A fitted model's guesses for known or invented materials.

Formula  Symmetry  System  Method  Ionization potential [eV]
Li9Cr3BrCl2O12  I212121  (012) surface  ML-r²SCAN  6.2
CaLi6Br8(111) surface  Fm-3m, no. 225  -  ML-r²SCAN  6.9
Sc2O3(111) surface  Ia-3, no. 206  -  ML-r²SCAN  6.4
LiMg2InS4  I-42m  (102) surface  ML-r²SCAN  6.3
Ga3K3Ge6Te12As16(001) surface  P-1, no. 2  -  ML-r²SCAN  4.5
AlLiO2(20-25) surface  R-3m, no. 166  -  ML-r²SCAN  5.9
VCu3S4(100) surface  P-43m, no. 215  -  ML-r²SCAN  4.5
Sr2MgB2N4  R-3m  (0001) surface  ML-r²SCAN  3.1
Al35VN36  P3m1  (11-20) surface  ML-r²SCAN  4.3
AgGdO2(110) surface  C2/m, no. 12  -  ML-r²SCAN  5.0
IrAl8In6TlO24(20-1) surface  P2/m, no. 10  -  ML-r²SCAN  5.6
Cu2HfSeS2  C2/m  (100) surface  ML-r2SCAN+rVV10  5.1